Rough figures, taken from calculations and perturbed at random.

For reference, the approximate r2SCAN interfacial segregation energy (Si bulk reference) for P in place of Ge or Si at the interface of Si0.5Ge0.5 on Si(001) (1.69×10¹⁴ per cm²) (remark: the alloy is an ordered stand-in) is 0.0 eV.
In the approximate r2SCAN description of a Hf monovacancy (V$_\text{Hf}$) in monoclinic hafnia (P2$_{1}$/c) (remark: v_Hf(+1) can rearrange into a lower defect; the host may rearrange around v_Hf(+1); a lower state of v_Hf(+1) may be missing; the host may rearrange around v_Hf(0)), the (0/+1) thermodynamic transition level above the valence band edge is 0.13 eV.
Approximate r2SCAN | a Ga–Si defect pair (Ga$_\text{Zn}$–Si$_\text{Zn}$) in zinc oxide | pair binding energy for Ga$_\text{Zn}^{+1}$ + Si$_\text{Zn}^{+2}$ -> (Ga$_\text{Zn}$-Si$_\text{Zn}$)$^{+3}$ (positive = bound) | about -0.74 eV
With exchange and correlation described by approximate r2SCAN+rVV10 with HSE06 band edges, the conduction band offset of LiH with respect to InSe for the LiH(100)/InSe(0001) [P6$_{3}$/mmc] interface is about 3.42 eV.
For a (11-23) grain boundary in Ru with C in hole 2 and its roomy atom taken out and O for its tight atom, the grain boundary segregation energy per defect at the approximate r2SCAN level of theory is -1.53 eV.
The predicted interfacial segregation energy (Si bulk reference) for Bi in place of Ge or Si at the interface of Si0.75Ge0.25 on Si(110) (0.6×10¹⁴ per cm²) (remark: the alloy is an ordered stand-in), using approximate r2SCAN, is about 0.0 eV.
The approximate r2SCAN with HSE06 band edges result for the p-type SBH of Zn3Ti on amorphous HfO2 (remark: a learned potential made the glass; doubtful) is 3.79 eV.
For the n-type SBH of the YPt$_{2}$–BAs(001) interface (remark: this method failed its lab check), approximate r2SCAN with HSE06 band edges yields about 1.3 eV.
The approximate r2SCAN+rVV10 with HSE06 band edges result for the valence band offset of CuCl with respect to Ca$_{3}$SnO of the CuCl(110)/Ca$_{3}$SnO(110) interface is -2.21 eV.
In the case of a B–Ti defect pair (B$_\text{Mg}$–Ti$_\text{Mg}$) in magnesium oxide (remark: B_Mg–Ti_Mg can rearrange into a lower defect), the (-1/0) thermodynamic transition level above the valence band edge from approximate HSE06 is about 6.26 eV.
The predicted Q$_{d}$ for vacancy-mediated Al diffusion on the Nb sublattice in niobium, using approximate r2SCAN, is about 4.1 eV.
The approximate r2SCAN+rVV10 with HSE06 band edges result for the conduction band offset of Y$_{3}$Al$_{5}$O$_{12}$ with respect to NbFeSb of Ia-3d Y3Al5O12(110) on F-43m NbFeSb(110) is 1.5 eV.
In approximate r2SCAN+rVV10 with HSE06 band edges, the valence band offset of SnS with respect to YOI associated with an YOI/SnS heterobilayer (remark: this method failed a lab check: barrier for holes) is about 1.55 eV.
Our approximate r2SCAN estimate of the migration energy along [0 1 0] for W hopping between interstitial positions in ordered crystalline IGZO (4+ charge state) (remark: In r2SCAN a form with the displaced host atom further from the guest, or the host further rearranged, lies up to 0.8 eV below the lowest compact form) is 0.7 eV.
If you need the conduction band offset of InP with respect to In$_{0.8125}$Al$_{0.1875}$As$_{0.625}$P$_{0.375}$ for In0.8125Al0.1875As0.625P0.375/InP on InP(001), approximate HSE06+SOC gives about -0.2 eV.
Checked the approximate HSE06 metastable (-4/-3) thermodynamic transition level below the conduction band edge for a N–P defect pair (N$_\text{O}$–P$_\text{Si}$) in hafnon (hafnium silicate) (remark: N_O–P_Si(-4) has rearranged away from the named sites; some electrons of N_O–P_Si(-4) may be the host's own) and got about 1.1 eV.
As for selenium substituted for arsenic at the interface of Al$_{0.25}$Ga$_{0.75}$As grown on GaAs(001) (1.56×10¹⁴ cm⁻²), the dopant energy on the As sublattice deep inside GaAs, relative to the primary interface site with approximate HSE06 comes out at about 0.07 eV.
The short answer is that the approximate r2SCAN E$_{m}$ in the (0 0 1) plane for Ta hopping between interstitial positions in hexagonal lanthana (5+ charge state) is about 1.85 eV.
